Throughout this document, values are a machine-learned model's estimates of what the named functional would produce, not calculations or measurements. Some random noise has been added.

System: the S_i defect at the plane of contact between a-HfSiO₄ and Si(001) (remark: an idealized interface; a learned potential made the glass); functional: estimated r2SCAN; dopant segregation energy (best interface site relative to the semiconductor interior, negative if the interface is preferred): -2.4 eV.
In the case of the Co_i defect in the interfacial region of Ti₃Ga/Si(111) (remark: an idealized interface), the interface segregation energy from estimated r2SCAN is about -2.98 eV.
With estimated HSE06, the pair binding energy for 1L MoTe₂ containing an extra Al atom on the monolayer and substitutional H on the Mo site as nearest neighbours (remark: all defects neutral) is about 3.14 eV.
Estimated r2SCAN puts the dopant segregation energy (best interface site relative to the semiconductor interior, negative if the interface is preferred) for the Sn_Ge substitutional defect placed at the Zn-on-Ge(001) interface (remark: an idealized interface) at -0.5 eV.
Evaluating the binding energy of the complex for neutral pair from neutral constituents (positive = bound) for a Sr–Sb defect pair (SrW–SbW) in 2H-tungsten diselenide with estimated HSE06 gives 0.6 eV.
With exchange and correlation described by estimated r2SCAN+rVV10, the work of separation after relaxation for Re(0001) deposited over 8.4 atoms of O per square nanometre on Pb-terminated tetragonal perovskite-structured PbTiO₃(100) (remark: this method failed a lab check: a work of adhesion's change between two substrates) is 0.3 J m-2.
For Co(0001) on Sn-terminated orthorhombic perovskite-structured SrSnO₃(010) with 0.50 ML of P where the two meet (remark: this method failed a lab check: a work of adhesion's change between two substrates), the work of separation at the estimated r2SCAN+rVV10 level of theory is 1.1 J m-2.
